Machine-learning estimates, not calculations

compound	functional	remark	interface separation energy [J/m2]
BaCu2O2(001) (I41/amd)/NaYS2(10-14) (R-3m)	ML-predicted r²SCAN+rVV10	-	1.53
NiSb(10-11) (P63/mmc)/Ag2F(01-11) (P-3m1)	ML-predicted r²SCAN+rVV10	-	1.62
Mo3Ga(110) (Pm-3n)/Pt(111) (Fm-3m)	ML-predicted r²SCAN+rVV10	-	5.32
YSi2(11-20) (P6/mmm)/KErS2(0001) (R-3m)	ML-predicted r²SCAN+rVV10	this method failed a lab check: work of separation	0.37
Hf3Te2(001) (I4/mmm)/SrTl(100) (Pm-3m)	ML-predicted r²SCAN+rVV10	-	1.03
Tc(0001) (P63/mmc)/TiW(111) (Fd-3m) [bcc (111)]	ML-predicted r²SCAN+rVV10	-	4.64
WSe2(0001) (P63/mmc)/BaSiO3(001) (P212121)	ML-predicted r²SCAN+rVV10	-	0.33
Bi(01-15) (R-3m)/NbC(100) (Fm-3m)	ML-predicted r²SCAN+rVV10	-	0.76